# A fitted model's guesses for possibly hypothetical materials

ML-r2SCAN+rVV10 predicts that In2SiTe (space group I-42d) (at 300 K) has a lattice thermal conductivity of 6 W/m·K. ML-r²SCAN predicts that Y5Co3Si13 (space group I4mm) has an interband imaginary permittivity ε″ at 1.25 eV of 29. ML-r²SCAN predicts that TbRa2SbO6 (space group No. 225) has a frequency of the strongest IR mode of 471 cm-1. ML-DD-r2SCANH with spin-orbit coupling gives V2Ba3O7 (space group No. 14) a minimum direct energy gap less the fundamental gap with the dielectric-dependent hybrid DD-r²SCANH of 0.04 eV. ML-r2SCAN+rVV10 predicts that SrCa5Te6 (space group No. 12) has a bandgap pressure coefficient αP of -63 meV/GPa. ML-r²SCAN gives CdMgSn2As4 (space group I-4) a negative ratio of transverse to axial strain of 0.30. ML-r²SCAN gives Rh3Fe3Al5MnSr (space group No. 160) a SOC-corrected cohesive energy of 4.5 eV atom⁻¹. ML-r²SCAN gives ZnPdZrHf (space group No. 99) an atomisation energy per atom of 4.8 eV atom⁻¹.